Machine-learning estimates, not calculations

| crystal | functional | remark | result |
|---|---|---|---|
| Fm-3m MgO(100) on R-3m NaInSe2(10-14) | ML-estimated r2SCAN+rVV10 | - | separation work 0.4 J/m^2 |
| Fm-3m LiBr(100) on R-3m B6O(10-11) | ML-estimated r2SCAN+rVV10 | - | separation work 0.9 J/m^2 |
| cubic Tl2PtCl6(100) covered by tetragonal Ta4N5(100) | ML-estimated r2SCAN+rVV10 | this method failed a lab check: work of separation | separation work 1.6 J/m^2 |
| tetragonal NbPd3(101) covered by FeB-type ZrGe(001) | ML-estimated r2SCAN+rVV10 | - | separation work 3.6 J/m^2 |
| cubic YH2(110) covered by cubic Fe(100) | ML-estimated r2SCAN+rVV10 | - | separation work 2.2 J/m^2 |
| rhombohedral RbDyO2(10-14) covered by rock-salt TmN(100) | ML-estimated r2SCAN+rVV10 | - | separation work 1.1 J/m^2 |
| R-3m Bi2Te3(0001) on Fm-3m Na2O(111) | ML-estimated r2SCAN+rVV10 | - | separation work 0.3 J/m^2 |
| rhombohedral LiCoO2(0001) covered by trigonal SiO2(10-11) | ML-estimated r2SCAN+rVV10 | - | separation work 1.2 J/m^2 |
| rhombohedral Ni3S2(10-11) covered by cubic LaSb(100) | ML-estimated r2SCAN+rVV10 | - | separation work 1.2 J/m^2 |
| cubic RbBr(100) covered by cubic Ta3Al2C(100) | ML-estimated r2SCAN+rVV10 | this method failed a lab check: work of separation | separation work 0.8 J/m^2 |
| antifluorite Na2O(111) covered by tetragonal Nb4O5(201) | ML-estimated r2SCAN+rVV10 | this method failed a lab check: work of separation | separation work 0.9 J/m^2 |
| AgMg(110) on LaOCl(001) (matlockite structure) | ML-estimated r2SCAN+rVV10 | this method failed a lab check: a work of adhesion's change between two substrates | ideal work of separation (W_sep) 0.3 J/m^2 |
| trigonal TiTe2(0001) covered by cubic SrHg(110) | ML-estimated r2SCAN+rVV10 | - | separation work 1.2 J/m^2 |
| hexagonal BN(0001) covered by cubic Li2S(110) | ML-estimated r2SCAN+rVV10 | - | separation work 0.2 J/m^2 |
| half-Heusler LiAlGe(110) covered by cubic V3Sb(110) | ML-estimated r2SCAN+rVV10 | this method failed a lab check: work of separation | separation work 3.1 J/m^2 |
| cubic Fe(100) covered by tetragonal W2B(211) | ML-estimated r2SCAN+rVV10 | - | separation work 4.8 J/m^2 |